Estimates from a network trained on simulations for known or invented materials (not first-principles results)

* Pd6 Pt2 Sb1 (Immm, no. 71): ML-r²SCAN ρ·λ 12 ×10⁻¹⁶ Ω m²
* La2Au4InSi3 (P2/c): ML-r²SCAN (remark: probably metallic, and in good metals electrons carry most of the heat) κ_L,min 0.59 W m-1 K-1
* Ca5 Ga1 Mn4 (P4/mmm, no. 123): ML-r²SCAN Debye temperature (Θ_D) 297 K
* As4 Sc1 Y3 (P2/c, no. 13): ML-r²SCAN density of states at the Fermi level 0.08 per eV per atom
* Sr2GaSn2 (P4/mbm): ML-r²SCAN interband ε_2 at 5 eV 5.1
* As1 Ba2 In2 O9 Rh1 (C2/m, no. 12): ML-HSE volumetric mass density 6.5 g/cm³
* Ir2 Li3 Pd3 (R3m, no. 160): ML-r²SCAN atomic volume 14 Å³ per atom
* Ca5 Co1 Sn2 Zn7 (C2/m, no. 12): ML-r²SCAN Drude plasma energy (maximum over directions) 3.1 eV
* F-43m AlSb(111)B/P2/c MgWO₄(010) junction, lattice match 2: ML-r2SCAN+rVV10 minimum interfacial distance 1.8 Å
* Mg2InP2Br (C2/c): ML-r²SCAN B 41 GPa
* Ce4 In1 Rh4 Zn1 (P-1, no. 2): ML-r²SCAN largest magnetic moment from the spin density integrated over an atomic sphere 0.7 μB
* P6₃/mmc Ti₃Al(0001)/I4/m Ba₂CaWO₆(110) junction: ML-r2SCAN+rVV10 interfacial dipole shift 2.2 eV